ML estimates for materials that may not exist (not simulated directly).

We ran ML-HSE06 on a learned potential's paths on diffusion of interstitial antimony in B₂GaSb₃ (space group I4₁) (path: the easiest) and found that its diffusion barrier is 0.4 eV.
When migration of the titanium vacancy in titanium(IV) carbide (TiC) (space group Fm-3m) (ion charge: 3, path: the easiest) is calculated with ML-r²SCAN on a learned potential's paths, the diffusion barrier is 3.5 eV.
We ran ML-r²SCAN+U on a learned potential's paths on Mg migration by the vacancy mechanism in Mg7NiO8 (space group P4/mmm) (charge: 2, path: the easiest) and found that its diffusion barrier is 2.3 eV.
We ran ML-HSE06 on a learned potential's paths on migration of the oxygen vacancy in indium orthotantalate (InTaO₄) (space group P2/c) (ion charge: -2, path: the easiest) and found that its diffusion barrier is 1.2 eV.
We ran ML-r²SCAN on a learned potential's paths on migration of the calcium vacancy in calcium tin germanide (Ca₃SnGe₂) (space group Pnma) (path: the easiest) and found that its diffusion barrier is 0.7 eV.
We ran ML-r²SCAN+rVV10 on a learned potential's paths on migration of the selenium vacancy in barium zirconium selenide (Ba₂ZrSe₄) (space group I4/mmm) (ion charge: -2, path: the easiest) and found that its diffusion barrier is 0.6 eV.
When Zn migration by the vacancy mechanism in TaAuZn2 (space group P4/mmm) (path: the easiest) is calculated with ML-r²SCAN on a learned potential's paths, the diffusion barrier is 0.6 eV.
We ran ML-HSE06 on a learned potential's paths on migration of the nitrogen vacancy in Li₄Th₂Mg₂P₃N₅ (space group P4/nmm) (ion charge: -3, path: the easiest) and found that its diffusion barrier is 1.5 eV.
When migration of the nitrogen vacancy in SrMn₂AsN₂ (space group P-1) (path: the easiest) is calculated with ML-r²SCAN on a learned potential's paths, the diffusion barrier is 1.1 eV.
When diffusion of interstitial silver in silver aluminum disulfide (AgAlS₂) (space group I-42d) (ion charge: 1, path: the easiest) is calculated with ML-r²SCAN+rVV10 on a learned potential's paths, the diffusion barrier is 0.1 eV.
We ran ML-r²SCAN on a learned potential's paths on W migration by the vacancy mechanism in TiSnWO7 (space group P21/c) (charge: 1, path: the easiest) and found that its diffusion barrier is 2.9 eV.
We ran ML-r²SCAN+rVV10 on a learned potential's paths on migration of the selenium vacancy in lithium strontium hafnium selenide (Li₂Sr₂HfSe₅) (space group C2/m) (ion charge: -2, path: the easiest) and found that its diffusion barrier is 1.1 eV.